Predictions of a model fitted to DFT for possibly hypothetical materials (not first-principles results).

* film of cubic LaCd(110) on cubic TiRe(100), lattice match 3: ML-r2SCAN+rVV10 (remark: this method failed a lab check) work of separation 3.51 J/m^2